formula  space group  theory  energy of formation [eV per atom]
Pr3FeO6  R-3  ML-hybrid DFT (HSE06)  -3.03